Neural-network predictions for known or invented materials (not calculations).

* monolayer HfSe2 on Pt(100): ML-r2SCAN+rVV10 unrelaxed work of separation 1.46 J/m²
* monolayer PtSe2/RuAl (110): ML-r2SCAN+rVV10 unrelaxed work of separation 1.81 J/m²
* monolayer InSe/Ru (10-10): ML-r2SCAN+rVV10 unrelaxed work of separation 3.72 J/m²
* monolayer ZrS2/TiSe2: ML-r2SCAN+rVV10 unrelaxed work of separation 0.26 J/m²
* monolayer WSSe (S side down)/Ni (100): ML-r2SCAN+rVV10 unrelaxed work of separation 1.52 J/m²
* monolayer MoSi2N4/Td-WTe2: ML-r2SCAN+rVV10 unrelaxed work of separation 0.26 J/m²
* monolayer MoSe2/Bi (0001): ML-r2SCAN+rVV10 unrelaxed work of separation 0.29 J/m²
* monolayer WS2/Ag (111): ML-r2SCAN+rVV10 unrelaxed work of separation 0.63 J/m²
* monolayer phosphorene/RuAl (110): ML-r2SCAN+rVV10 unrelaxed work of separation 3.83 J/m²
* monolayer ZrS3/Pd (111): ML-r2SCAN+rVV10 unrelaxed work of separation 1.81 J/m²
* monolayer PbI2 on Ir(111): ML-r2SCAN+rVV10 unrelaxed work of separation 0.45 J/m²
* monolayer Sb2Te3/Cr (110): ML-r2SCAN+rVV10 unrelaxed work of separation 3.34 J/m²
* monolayer SnS2/In (101): ML-r2SCAN+rVV10 unrelaxed work of separation 0.61 J/m²
* monolayer ZrS2/Ti3C2Cl2: ML-r2SCAN+rVV10 unrelaxed work of separation 0.25 J/m²
* monolayer WSe2/Ni (100): ML-r2SCAN+rVV10 unrelaxed work of separation 1.25 J/m²
* monolayer WSe2/Td-MoTe2: ML-r2SCAN+rVV10 unrelaxed work of separation 0.27 J/m²